formula; symmetry; theory; vibrational free energy (600 K) [meV/atom]
RuMgCa2O6; P2_1/c; ML-r2SCAN; -45
Y2O2(CN2); P-3m1; ML-r2SCAN; -19